Machine-learning estimates, not calculations

## m-hafnium dioxide, (P_O + Beᵢ) complex
ML-HSE06 results
pair binding energy ((P_O-Beᵢ)′ from P_O′ + Beᵢ×, > 0 is attractive): 0.56 eV

## 4H-silicon carbide, (C_Si + Sb_Si) complex
ML-estimated HSE06 results
pair binding energy (neutral defects, > 0 is attractive): 0.17 eV

## α-Al2O3 (space group R-3c), Li on Al's site next to Mg on Al's site
ML-HSE06 results
remark: shallow levels aren't counted
transition level ε(2+/+) measured from the VBM: 0.1 eV

## gallium(III) nitride, (I_N + Beᵢ) complex
ML-HSE06 results
pair binding energy ((I_N-Beᵢ)•• from I_N× + Beᵢ••, > 0 is attractive): 0.34 eV

## monoclinic zirconium oxide (space group P2₁/c), (Na_Zr + S_O) complex
ML-estimated HSE06 results
remark: shallow levels aren't counted
transition level ε(3+/+) measured from the VBM: 1.63 eV